Machine-learning estimates, not calculations

| formula | method | remark | result |
|---|---|---|---|
| film of cubic LaPt2(111) on cubic Li2O(111) | ML-estimated r2SCAN+rVV10 | this method failed a lab check: work of separation | separation work 1.36 J m⁻² |
| film of hexagonal NiAs(10-11) on monoclinic BaBiO3(111) | ML-estimated r2SCAN+rVV10 | this method failed a lab check: work of separation | separation work 1.57 J m⁻² |
| film of tetragonal Mo2N(101) on cubic LaMg2(100) | ML-estimated r2SCAN+rVV10 | - | separation work 3.36 J m⁻² |
| film of hexagonal Ti(10-10) on tetragonal KAlF4(001) | ML-estimated r2SCAN+rVV10 | this method failed a lab check: work of separation | separation work 0.43 J m⁻² |
| film of cubic FeCo(110) on cubic LuMg(100) | ML-estimated r2SCAN+rVV10 | - | separation work 3.41 J m⁻² |
| film of tetragonal PbTiO3(100) on rhombohedral InSe(0001) | ML-estimated r2SCAN+rVV10 | - | separation work 0.33 J m⁻² |
| film of orthorhombic GeSe(001) on monoclinic ZnAs2(100) | ML-estimated r2SCAN+rVV10 | - | separation work 0.43 J m⁻² |
| P42/mnm MoO2(100) on P4/nmm Ta2Se(001) | ML-estimated r2SCAN+rVV10 | - | separation work 0.45 J m⁻² |
| film of cubic Ni3Ge(110) on orthorhombic Ni2Si(100) | ML-estimated r2SCAN+rVV10 | - | separation work 4.87 J m⁻² |
| film of tetragonal MgH2(110) on hexagonal MoSe2(0001) | ML-estimated r2SCAN+rVV10 | - | separation work 0.27 J m⁻² |
| film of cubic HoTl(111) on orthorhombic FeAs2(001) | ML-estimated r2SCAN+rVV10 | this method failed a lab check: work of separation | separation work 2.66 J m⁻² |
| film of cubic YIr2(110) on tetragonal Sn(101) | ML-estimated r2SCAN+rVV10 | - | separation work 3.28 J m⁻² |
| film of trigonal MgI2(0001) on rhombohedral KErS2(0001) | ML-estimated r2SCAN+rVV10 | - | separation work 0.19 J m⁻² |
| NiGe(210)–Sr(001) interface | ML-estimated r2SCAN+rVV10 | this method has passed no lab check, and failed one on pairs that react | ideal work of separation (W_sep) 2.05 J m⁻² |
| film of monoclinic CuAl(11-2) on cubic CdSe(110) | ML-estimated r2SCAN+rVV10 | this method failed a lab check: work of separation | separation work 1.14 J m⁻² |
| LaInO3(001)–Au(111) interface | ML-estimated r2SCAN+rVV10 | this method failed a lab check: a work of adhesion's change between two substrates | ideal work of separation (W_sep) 0.92 J m⁻² |
| film of cubic MgAu(110) on orthorhombic TiGe2(111) | ML-estimated r2SCAN+rVV10 | - | separation work 1.46 J m⁻² |
| film of hexagonal Ni3N(0001) on cubic V3Sb(111) | ML-estimated r2SCAN+rVV10 | - | separation work 4.48 J m⁻² |
| Pm-3m LuMg(110) on Pbcn Rh2O3(100) | ML-estimated r2SCAN+rVV10 | this method failed a lab check: work of separation | separation work 4.95 J m⁻² |
| film of orthorhombic YGe3(010) on cubic PaIr3(100) | ML-estimated r2SCAN+rVV10 | - | separation work 5.17 J m⁻² |
| P6/mmm TaB2(10-11) on Pmmn RuB2(001) | ML-estimated r2SCAN+rVV10 | - | separation work 3.23 J m⁻² |
| Fm-3m CaF2(110) on R-3m NaInSe2(01-12) | ML-estimated r2SCAN+rVV10 | - | separation work 0.25 J m⁻² |
| film of rhombohedral Sb2TeSe2(0001) on trigonal Ac2O3(01-11) | ML-estimated r2SCAN+rVV10 | - | separation work 0.72 J m⁻² |
| film of rhombohedral CuRhO2(10-14) on tetragonal LuVO4(100) | ML-estimated r2SCAN+rVV10 | - | separation work 0.78 J m⁻² |
| film of tetragonal NbIr(100) on cubic CoGa(110) | ML-estimated r2SCAN+rVV10 | - | separation work 4.59 J m⁻² |
| film of hexagonal Co(0001) on hexagonal SrAgP(0001) | ML-estimated r2SCAN+rVV10 | this method failed a lab check: work of separation | separation work 2.26 J m⁻² |
| film of cubic CoSi2(110) on orthorhombic ScGe(010) | ML-estimated r2SCAN+rVV10 | - | separation work 2.42 J m⁻² |
| film of monoclinic NdS2(010) on tetragonal Cu2CdSnS4(001) | ML-estimated r2SCAN+rVV10 | - | separation work 0.81 J m⁻² |
| film of cubic LaBi(100) on cubic ScPt(110) | ML-estimated r2SCAN+rVV10 | - | separation work 1.58 J m⁻² |
| film of hexagonal MoN(11-20) on hexagonal Os(10-11) | ML-estimated r2SCAN+rVV10 | - | separation work 5.47 J m⁻² |
| film of cubic ZrN(100) on trigonal MgBr2(0001) | ML-estimated r2SCAN+rVV10 | this method failed a lab check: work of separation | separation work 0.6 J m⁻² |
| film of tetragonal Cu2CdSiTe4(001) on cubic PbTiO3(100) | ML-estimated r2SCAN+rVV10 | - | separation work 0.57 J m⁻² |